Predictions of a model fitted to DFT for known or invented materials (not calculations).

With ML-r2SCAN, we obtain for AgCa4CdN2 [Fm-3m, cubic] a DOS at EF of 0.284 per eV per atom.
Calculations on AsBrF6Hg [P63mc, hexagonal] with ML-r2SCAN + spin-orbit coupling yield a spin-orbit-induced spin splitting in the conduction band of 0.0 meV.
Calculations on P7Rb [Pbcm, orthorhombic] with ML-r2SCAN+rVV10 shifted to the HSE06 gap yield a direct optical absorption coefficient α at λ = 589 nm of 0.1 per μm.
With ML-r2SCAN, we obtain for ErV13 [Fm-3c] a R(550 nm) of 59.6 %.